Note: every value here is a machine-learned estimate of the named method's result; none was calculated or measured. Some random noise has been added.

We consider a film of Au(111) on MoB(112) (α-MoB type) with C impurities at 8.7e14 cm⁻² at the interface (remark: not checked against measurements), for which the ML-DFT-r2SCAN relaxed film-substrate work of separation is 0.8 J m⁻².
For Ni on Ge's site next to interstitial F in zinc-blende SiGe (F-43m, an ordered alloy), the ML-DFT-HSE06 binding energy of the complex (energy released on pairing) for neutral pair from neutral constituents is about 0.3 eV.
With ML-DFT-HSE06, the binding energy (neutral pair from neutral constituents, energy cost of separating the pair) for N on O's site next to interstitial Pt in β-Ga2O3 (C2/m) is about 3.07 eV.
The short answer is that the ML-DFT-HSE06 neutral-interstitial binding energy for a vacancy with one In on neighbouring lattice sites in diamond-cubic Ge (Fd-3m) with interstitial Li attached is 1.5 eV.
The value we adopt for the ML-DFT-HSE06 pairing energy (neutral pair from neutral constituents, positive = bound) of Sr on Ge's site next to interstitial Mn in diamond-cubic Ge (Fd-3m) is 2.3 eV.
For the TiAl(101)-on-Pd-terminated PdCoO2(0001) (delafossite type) interface carrying O impurities at 8.8e14 cm⁻² (remark: this method has passed no lab check, and failed one on pairs that react), the relaxed separation work (lower of the values for leaving the impurity on the film or on the substrate) expected from ML-r2SCAN+rVV10 is about 3.7 J m⁻².
